According to ML-DFT-r2SCAN, Ir5Ga2Si (space group Pbam) has an estimated band gap of 0.0 eV.
According to ML-DFT-r2SCAN, Gd2Ge2O7 (space group P4212) has a hole mass of 13 m_e.
At the ML-DFT-HSE06 level, intermetallic Na3Cu3Ga2 (space group R-3m) shows an estimated band gap of 0.0 eV.
At the ML-DFT-r2SCAN level, Hf2Sc12Al3Co9Ni6 (space group P-31m) shows a plasma frequency of 2.2 eV.